Estimates, from a fitted model

# ML-estimated thermal conductivity k [W/(m K)]
SrFPbBiS2.98Te0.02 is 0.82
SrCo2O4 is 5.1
RhBiP is 8.0
Cr2NaTl3O8 is 1.51
Pb0.9Sn0.1S is 1.09
RbLaZr2O6 [Pm-3m, no. 221] is 3.29
YbPb2Bi2 is 12.7
Nd3Sc5O12 is 3.85
CaZn(CO3)2 is 3.11
Sr0.8Ca0.2Co1.92As2 is 12.4
AuBr7S is 0.69
Hf0.61Ta0.39C0.94 is 33.0
Cd0.84Sr0.16F2 is 1.60
Hg0.5Cd0.5Te is 1.27
Li2HfTeS6 [R3, no. 146] is 1.32
Er2Al2GaP5 is 3.06
RbCo0.03Ca0.97F3 is 2.51
CeFe0.47In0.53O3 is 3.47
H6GeC4O4 is 1.88
Cs0.4Sr0.6F2 is 1.43
Rb3TbMg3Br3Cl9 is 0.59
ZnSiB2As2P2 is 26.8
KEuTe2 is 1.57
NaMnTe is 2.35
CrCu0.96K0.04S2 is 1.01
NaSbO2 is 2.82
TiC0.49N0.49 [Fm-3m, no. 225] is 49.5
Rb2PrF5 is 1.16
La2Ga3WN7 is 3.83
Ca11Zn4P10 is 2.86
GaTa4O8 is 2.58
Sc11Au4 is 2.30